These calculated values have been blurred a little, so none is exact.

When the Mg-vacancy pair (Mg_Hf–V_O) in monoclinic hafnium oxide is treated with approximate HSE06 hybrid DFT, the Ec − ε(1-/0) is 1.05 eV.
Our approximate HSE06 hybrid DFT estimate of the Ec − ε(1-/0) for the C-Y pair (C_N–Y_Al) in aluminum nitride is about 3.1 eV.
Estimated Ec − ε(0/1+) for the Hf-Hf pair (Hf_Si–Hf_Si) in alpha-quartz silica (P3_221, No. 154) (approximate HSE06 hybrid DFT): 6.86 eV.
With approximate PBE0, the Ec − ε(0/2+) for Cl on O's site next to F on O's site in β-Ga2O3 (C2/m) (remark: the host may rearrange around Cl_O–F_O(0); at or just beyond a band edge in HSE06) is 0.15 eV.
Estimated Ec − ε(1+/2+) for the vacancy-H pair (V_In–H_i) in bixbyite indium oxide (Ia-3, No. 206) (remark: the host may rearrange around v_In–H_i(+2); the host may rearrange around v_In–H_i(+1)) (approximate HSE06 hybrid DFT): 2.1 eV.
For the Ec − ε(1-/0) of the Ti-Y pair (Ti_Hf–Y_Hf) in m-hafnium oxide, approximate HSE06 hybrid DFT yields about 5.12 eV.
With exchange and correlation described by approximate HSE06 hybrid DFT, the Ec − ε(2-/0) for the F-Li pair (F_O–Li_Be) in wurtzite beryllium oxide (P6_3mc, No. 186) is 0.7 eV.
